Machine-learning estimates, not calculations

R3̄m Ba₃As₂O₈(0001) on top of P6₃/mmc K₃P(0001) | ML-predicted r2SCAN+rVV10 | work of separation 0.99 J/m²
Pnma BaSi₂O₅(100) on top of R3̄m TlSbTe₂(0001) | ML-predicted r2SCAN+rVV10 | work of separation 0.63 J/m²
R3̄ ZnTiO₃(101̄4) on top of Fm3̄m K₂Pt(110) | ML-predicted r2SCAN+rVV10 | work of separation 1.03 J/m²
I4/mmm WSi₂(001) on top of Pm3̄m LaMg(100) | ML-predicted r2SCAN+rVV10 | work of separation 3.12 J/m²
Pnma Pt₃Ge₂(100) on top of Fd3̄m MgCu₂(110) | ML-predicted r2SCAN+rVV10 | work of separation 3.49 J/m²
Pm3̄m SrMg(100) on top of P6̄m2 LiPd(101̄0) | ML-predicted r2SCAN+rVV10 | work of separation 2.82 J/m²
Fm3̄m Rb₂PbCl₆(111) on top of P6₃/mmc MoTe₂(0001) | ML-predicted r2SCAN+rVV10 | work of separation 0.29 J/m²
Fm-3m Al(111) on R-3 ZnGeO3(0001) | ML-predicted r2SCAN+rVV10 (remark: this method failed a lab check: work of separation) | work of separation 1.08 J/m²
Fm3̄m YB₁₂(111) on top of P6₃/mmc Tm(101̄0) | ML-predicted r2SCAN+rVV10 | work of separation 4.59 J/m²
Cmcm V₂B₃(111) on top of Cmcm YSi(010) | ML-predicted r2SCAN+rVV10 | work of separation 2.4 J/m²
P4₂/mnm RuO₂(100) on top of R3̄m SrNiF₆(112̄0) | ML-predicted r2SCAN+rVV10 (remark: this method failed a lab check: work of separation) | work of separation 0.87 J/m²
Pbam PbZrO3(011) on Pbca ZnAs(001) | ML-predicted r2SCAN+rVV10 | work of separation 0.74 J/m²
Ga(010) deposited on KMgF₃(110) | ML-predicted r2SCAN+rVV10 (remark: this method failed a lab check: a work of adhesion's change between two substrates) | work of separation 0.34 J/m²
Fm3̄m VN(100) on top of C2 Ni₅Ge₃(100) | ML-predicted r2SCAN+rVV10 | work of separation 2.45 J/m²
P63/mcm Sc5Ge3(0001) on P-3m1 TiTe2(0001) | ML-predicted r2SCAN+rVV10 | work of separation 1.68 J/m²
Pnma Co₂Si(001) on top of I4/mcm CuAl₂(101) | ML-predicted r2SCAN+rVV10 | work of separation 3.65 J/m²